Surrogate-model predictions

Crystal & Case & Method & Binding energy associated with B_Ga(0) + Hf_Ga(+1) → B_Ga–Hf_Ga(+1) [eV] \\
\hline
wurtzite GaN & Hf_Ga substitutional defect and substitutional B on the Ga site on neighbouring sites & estimated HSE06 & 0.16 \\